At the ML-r2SCAN level, Si₀.₄₉Al₀.₃₄Zr₀.₁₇O₀.₇₃N₀.₇₃ glass (remark: a learned potential made the glass) shows a static relative permittivity of 10.7. According to ML-r²SCAN with hybrid band edges, LuO₁.₂₉N₀.₁₄ in contact with 4H-SiC (remark: a learned potential made the glass; this method failed a lab check) has a conduction band offset ΔEc (positive if lower in 4H-SiC) of -0.09 eV.